Estimates, from a fitted model

# ML-estimated fundamental gap [eV]; ML-estimated Debye temperature [K]
Zn$_2$Na$_3$SbO$_6$, 3.70 477
LaPSe2O8 (P21/m), 5.68 329
In$_{0.62}$Ga$_{0.38}$As, 0.66 267
KBe2BO3F1.6Cl0.4, 8.19 489
HgCs$_4$Cl$_6$, 4.35 108
V0.99P0.01Cl2, 3.21 245
Sr$_2$Y$_{0.9}$Dy$_{0.1}$NbO$_6$ (P2$_1$/c, monoclinic), 3.93 472
Bi$_2$Cd$_3$ZnSe$_7$, 1.20 178